Estimated by a model fitted to DFT

P63/m Nb3Se4(10-10) on Fm-3m LaTe(100) / ML-predicted r²SCAN+rVV10 / work of separation per unit area: 1.03 J m-2
P4/mmm FePd(101)/I4/mmm La<sub>2</sub>BiO<sub>2</sub>(103) interface / ML-predicted r²SCAN+rVV10 / work of separation per unit area: 1.65 J m-2
Fd-3m LiGa(110)/P-3m1 BaMg<sub>2</sub>Bi<sub>2</sub>(0001) interface / ML-predicted r²SCAN+rVV10 (remark: this method failed a lab check: work of separation) / work of separation per unit area: 0.9 J m-2
P4/mmm MnIr(112)/P4<sub>2</sub>/mnm MgF<sub>2</sub>(100) interface / ML-predicted r²SCAN+rVV10 (remark: this method failed a lab check: work of separation) / work of separation per unit area: 0.61 J m-2
Pm-3m ScAl<sub>3</sub>(111)/P-3m1 ZrS<sub>2</sub>(0001) interface / ML-predicted r²SCAN+rVV10 (remark: this method failed a lab check: work of separation) / work of separation per unit area: 0.83 J m-2
P6/mmm MgB<sub>2</sub>(10-11)/Cmcm BaPdS<sub>2</sub>(110) interface / ML-predicted r²SCAN+rVV10 (remark: this method failed a lab check: work of separation) / work of separation per unit area: 1.22 J m-2
Fm-3m Pd(100)/Pm-3m UO<sub>3</sub>(100) interface / ML-predicted r²SCAN+rVV10 (remark: this method failed a lab check: work of separation) / work of separation per unit area: 1.15 J m-2
C2/c Ta2O5(100) on P63/mmc WS2(0001) / ML-predicted r²SCAN+rVV10 / work of separation per unit area: 0.4 J m-2
Fm-3m Mg<sub>2</sub>Si(110)/Fm-3m Li<sub>3</sub>Sb(110) interface / ML-predicted r²SCAN+rVV10 / work of separation per unit area: 1.55 J m-2
P6<sub>3</sub>/mmc Ti<sub>2</sub>InN(0001)/P4/nmm ZrS(001) interface / ML-predicted r²SCAN+rVV10 / work of separation per unit area: 2.98 J m-2
Pm-3n Nb3Sn(100) on P63/mmc LiO(11-20) / ML-predicted r²SCAN+rVV10 (remark: this method failed a lab check: work of separation) / work of separation per unit area: 5.99 J m-2
P-62m Pd<sub>2</sub>Si(10-10)/Pna2<sub>1</sub> ZnCl<sub>2</sub>(100) interface / ML-predicted r²SCAN+rVV10 (remark: this method failed a lab check: work of separation) / work of separation per unit area: 0.85 J m-2